ML-DFT-r2SCAN predicts that a neutral vacancy on the vanadium sublattice in monoclinic scandium vanadate (P2/c, no. 13) (vanadium-rich environment) has an energy of formation of 12.93 eV.

ML-DFT-r2SCAN gives a neutral vacancy on the Al sublattice in hexagonal Y<sub>5</sub>Al<sub>4</sub> (P6<sub>3</sub>/mcm, no. 193) (aluminum-rich environment) an energy of formation of 1.60 eV.

ML-r2SCAN+rVV10 predicts that a neutral vacancy on the H sublattice in monoclinic Sn<sub>2</sub>H<sub>6</sub>BaN<sub>8</sub>O<sub>4</sub> (C2/c, no. 15) (hydrogen-rich environment) has an energy of formation of 2.17 eV.

ML-DFT-r2SCAN predicts that a neutral vacancy on the O sublattice in monoclinic Zn<sub>7</sub>HfTaO<sub>4</sub>N<sub>5</sub> (Cc, no. 9) (oxygen-rich environment) has an energy of formation of 4.89 eV.